- Pb3Ti2O7 [Cmc21, No. 36]: ML-r²SCAN+rVV10 hole effective mass m_p* 1.11 mₑ
- film of PdSi(011) on kesterite Ag2ZnSnS4(100): ML-r²SCAN+rVV10 (remark: this method failed a lab check) ideal work of separation (W_sep) 1.40 J/m^2